Within ML-r2SCAN with HSE06 band edges, Zr_Y in CuYS2 (Pnma) (Δμ at the growth limit of lowest defect ΔH_f) (remark: further charges may be stable) is found to have an energy of defect formation with the Fermi level at the gap centre of 0.51 eV.
Ta_P in RuSi4P4 (P1) (Δμ at the growth limit of lowest defect ΔH_f) was studied in ML-r2SCAN with HSE06 band edges (remark: further charges may be stable), where its energy of defect formation with the Fermi level at the gap centre equals 4.07 eV.
Within an ML model of the study of a defect (r2SCAN, against HSE06's band edges), Mg_i in WCuGdKO6 (P21) (remark: further charges may be stable) is found to have a defect formation energy at mid-gap under the most favorable growth conditions of 1.45 eV.
Within ML-r2SCAN with HSE06 band edges, In_Zn in ZnMg2O3 (P-3m1) (Δμ at the growth limit of lowest defect ΔH_f) (remark: further charges may be stable) is found to have an energy of defect formation with the Fermi level at the gap centre of -0.01 eV.
Within ML-r2SCAN with HSE06 band edges, V_O in SnTi3O7 (P-1) (Δμ at the growth limit of lowest defect ΔH_f) (remark: further charges may be stable) is found to have an energy of defect formation with the Fermi level at the gap centre of 1.08 eV.
Within ML-r2SCAN with HSE06 band edges, interstitial Mg in Mg6GeO8 (Fm-3m) (in the growth that favours it most) (remark: further charges may be stable) is found to have an energy of defect formation with the Fermi level at the gap centre of 0.14 eV.
Within an ML model of the study of a defect (r2SCAN, against HSE06's band edges), H_i in AlY3O6 (Cmc21) (remark: further charges may be stable) is found to have a defect formation energy at mid-gap under the most favorable growth conditions of 1.36 eV.
Within ML-r2SCAN+rVV10 with HSE06 band edges, S_C in C20H8S2 (P21/c) (Δμ at the growth limit of lowest defect ΔH_f) (remark: further charges may be stable) is found to have an energy of defect formation with the Fermi level at the gap centre of 1.17 eV.
Within ML-r2SCAN with HSE06 band edges, Br_S in CdAg2SiSe2S2 (C2) (Δμ at the growth limit of lowest defect ΔH_f) (remark: further charges may be stable) is found to have an energy of defect formation with the Fermi level at the gap centre of 0.84 eV.
H_i in SiI2 (P63/m) was studied in an ML model of the study of a defect (r2SCAN+rVV10, against HSE06's band edges) (remark: further charges may be stable), where its defect formation energy at mid-gap under the most favorable growth conditions equals 1.57 eV.
Within ML-r2SCAN with HSE06 band edges, V_Ag in MgAg2SiS4 (Pmn21) (Δμ at the growth limit of lowest defect ΔH_f) (remark: further charges may be stable) is found to have an energy of defect formation with the Fermi level at the gap centre of -0.19 eV.
Within ML-r2SCAN+rVV10 with HSE06 band edges, H_i in SiSeS (Cmmm) (Δμ at the growth limit of lowest defect ΔH_f) (remark: further charges may be stable) is found to have an energy of defect formation with the Fermi level at the gap centre of 1.86 eV.
Within an ML model of the study of a defect (r2SCAN, against HSE06's band edges, with one trapped carrier's self-interaction removed), Cu_Zn in GaZnPS (Pmn21) (remark: further charges may be stable) is found to have a defect formation energy at mid-gap under the most favorable growth conditions of -0.10 eV.
Interstitial Sn in MgSn(SO4)3 (R3c) (in the growth that favours it most) was studied in ML-r2SCAN with HSE06 band edges (remark: further charges may be stable), where its energy of defect formation with the Fermi level at the gap centre equals 2.35 eV.
Within ML-r2SCAN with HSE06 band edges, Ga on As's site in B6As (R-3m) (in the growth that favours it most) (remark: further charges may be stable) is found to have an energy of defect formation with the Fermi level at the gap centre of 1.92 eV.
V_O in Lu2AmO4Br (P4/mmm) (Δμ at the growth limit of lowest defect ΔH_f) was studied in ML-r2SCAN with HSE06 band edges (remark: further charges may be stable), where its energy of defect formation with the Fermi level at the gap centre equals 0.67 eV.